Estimates for ideal, clean interfaces

ML-predicted r2SCAN+rVV10 gives thorium dioxide (111) with a potassium tetrachloroplatinate (100) overlayer a separation work of 0.28 J m-2.
ML-predicted r2SCAN+rVV10 predicts that IrGe(101) with a hexagonal lanthanum(0001) overlayer has a separation work of 3.38 J m-2.